Compound & Theory & Remark & Young's modulus [GPa] \\
\hline
amorphous iron-titanium-boron-phosphorus alloy (51 at.% Fe, 10 at.% Ti, 32 at.% B and 7 at.% P) & ML-r2SCAN & a learned potential made the glass; the modulus is about 15% above a fully relaxed glass's & 201 \\
amorphous antimony-phosphorus-selenium (10 at.% Sb, 5 at.% P and 85 at.% Se) & ML-r2SCAN+rVV10 & a learned potential made the glass & 13.7 \\
a-Ta-Al-O (cation ratio Ta:Al = 57:43) & ML-r2SCAN+rVV10 & a learned potential made the glass & 104 \\
a-Zr$_{29.9}$Y$_{10.5}$O$_{27.4}$N$_{32.2}$ & ML-r2SCAN+rVV10 & a learned potential made the glass & 136 \\
a-Pb-Bi-Si-O (cation ratio Pb:Bi:Si = 75:19:6) & ML-r2SCAN+rVV10 & a learned potential made the glass & 31.4 \\
amorphous iron-hafnium-boron alloy (72 at.% Fe, 16 at.% Hf and 12 at.% B) & ML-r2SCAN & a learned potential made the glass; the modulus is about 15% above a fully relaxed glass's & 140 \\
amorphous In40Zn32Ga28 oxide & ML-r2SCAN+rVV10 & a learned potential made the glass & 103 \\
amorphous Hf20Sb17Te63 & ML-r2SCAN+rVV10 & a learned potential made the glass & 26.9 \\
amorphous Ti49Ge37Ta14 oxide & ML-r2SCAN+rVV10 & a learned potential made the glass & 83 \\
a-La-Ti-Zr-Ga-O (cation ratio La:Ti:Zr:Ga = 46:30:18:6) & ML-r2SCAN+rVV10 & a learned potential made the glass & 98 \\
a-Sc$_{11.8}$Hf$_{11.4}$La$_{8.9}$Al$_{8.5}$O$_{45.2}$N$_{14.3}$ & ML-r2SCAN+rVV10 & a learned potential made the glass & 124 \\
amorphous Bi62Pb31Zn7 oxide & ML-r2SCAN+rVV10 & a learned potential made the glass & 33.0 \\
amorphous Hf58Ta42 oxide & ML-r2SCAN+rVV10 & a learned potential made the glass & 125 \\
a-Al-Na-W-O (cation ratio Al:Na:W = 63:33:4) & ML-r2SCAN+rVV10 & a learned potential made the glass & 86 \\
amorphous gallium-germanium-tellurium (5 at.% Ga, 39 at.% Ge and 56 at.% Te) & ML-r2SCAN+rVV10 & a learned potential made the glass & 26.9 \\
a-La-Sc-Hf-O (cation ratio La:Sc:Hf = 50:41:9) & ML-r2SCAN+rVV10 & a learned potential made the glass & 102 \\
amorphous Ta82Zr14Nb4 oxide & ML-r2SCAN+rVV10 & a learned potential made the glass & 95 \\
amorphous indium-germanium-tellurium (35 at.% In, 37 at.% Ge and 28 at.% Te) & ML-r2SCAN+rVV10 & a learned potential made the glass & 43.1 \\
a-Mg-Si-Y-O (cation ratio Mg:Si:Y = 44:44:12) & ML-r2SCAN+rVV10 & a learned potential made the glass & 101 \\
amorphous Co59Ta37B4 & ML-r2SCAN & a learned potential made the glass; the modulus is about 15% above a fully relaxed glass's & 168 \\
amorphous Si70Y30 at 2.373 g/cm³ & ML-r2SCAN+rVV10 & a learned potential made the glass & 95 \\
amorphous molybdenum-hydrogen (48 at.% Mo and 52 at.% H, mass density 1.654 g cm⁻³) & ML-r2SCAN+rVV10 & a learned potential made the glass & 126 \\
a-W$_{20.7}$Mg$_{4.9}$Ca$_{3.4}$Ge$_{1.9}$O$_{58.7}$N$_{10.4}$ & ML-r2SCAN+rVV10 & a learned potential made the glass & 59 \\
amorphous niobium-tellurium (23 at.% Nb and 77 at.% Te) & ML-r2SCAN+rVV10 & a learned potential made the glass & 25.0 \\